NiZn4YAlO8 in P21/c, (001) surface; ML-DFT (r2SCAN); surface formation energy 0.99 J/m^2
(011)-oriented Sr<sub>4</sub>TeSe<sub>3</sub> surface in P2/c, No. 13; ML-r²SCAN+rVV10; surface formation energy 0.67 J/m^2